Estimated by a model fitted to DFT

| formula | space group | system | functional | remark | result |
|---|---|---|---|---|---|
| YOF | R-3m | interstitial Hf diffusion, rhombohedral, charge +2 | estimated r2SCAN | - | diffusion barrier 1.88 eV |
| wurtzite GaN | - | S_N-V_N pair | surrogate HSE06 | - | complex binding energy, S_N(+1) + v_N(-1) → S_N–v_N(0) 1.03 eV |
| monoclinic HfO2 | - | nearest-neighbour pair of Cu at a site normally held by Hf and the Sr-on-Hf substitution | ML-estimated HSE06 | - | binding energy (positive if they attract) (Cu_Hf(-1) + Sr_Hf(-2) → Cu_Hf–Sr_Hf(-3)) 0.58 eV |
| In0.5Ga0.5As, with In and Ga in alternate (001) planes (the real alloy is mostly random) | - | complex of a Mg_In substitution and substitutional Nb on the Ga sublattice | ML-HSE06 | shallow levels aren't counted | CBM-referenced depth of ε(+1/-1) 0.06 eV |